Machine-learning estimates, not calculations

At the ML-estimated HSE06 hybrid DFT level, Sc on Hf's site next to Si on Hf's site in monoclinic HfO2 (space group P21/c) (remark: shallow levels aren't counted) shows a transition level above valence band (0/-1) of 0.98 eV.
At the surrogate HSE06 hybrid DFT level, interstitial H next to interstitial Li in 4H-SiC (space group P63mc) (remark: shallow levels aren't counted) shows a transition level above valence band (+2/0) of 1.22 eV.
At the estimated HSE06 hybrid DFT level, a Co–Cr defect pair (Co$_{i}$–Cr$_{i}$) in c-Si (remark: shallow levels aren't counted) shows a transition level above valence band (+2/+1) of 0.43 eV.
At the ML-HSE06 hybrid DFT level, a Se–vacancy defect pair (Se$_{O}$–V$_{Al}$) in sapphire (Al$_2$O$_3$) (remark: shallow levels aren't counted) shows a transition level above valence band (-1/-2) of 3.03 eV.